Values estimated by a neural network for materials that may not exist (not first-principles results):

SrTiNb$_2$O$_8$ (No. 12)
functional: ML-r²SCAN + SOC
conduction spin splitting: 0.0 meV

Al2Ga3Rh2AuS12 (C2/c)
functional: ML-r²SCAN
Poisson ratio: 0.301

Ba$_2$Th$_2$CuNi$_4$As$_6$ (No. 63)
functional: ML-r²SCAN
predicted band gap with spin-orbit coupling: 0.00 eV

CuAuSr$_2$ (No. 10)
functional: ML-r²SCAN
highest plasma frequency: 4.37 eV